Formula	Theory	Unrelaxed work of adhesion [J/m^2]
Mg(10-10)/1L-MoS2 contact	ML-r2SCAN+rVV10	0.66
HfTe2/1L-Sb2Te3 contact	ML-r2SCAN+rVV10	0.25
Cu3Au(111)/1L-ZrNCl contact	ML-r2SCAN+rVV10	0.35
ZrTe2/1L-ZrNCl contact	ML-r2SCAN+rVV10	0.21
Au(111)/1L-GaSe contact	ML-r2SCAN+rVV10	0.50
TiC(100)/1L-HfS2 contact	ML-r2SCAN+rVV10	0.53
Zn(10-10)/1L-PbI2 contact	ML-r2SCAN+rVV10	0.25
Sn(100)/1L-SnSe contact	ML-r2SCAN+rVV10	0.55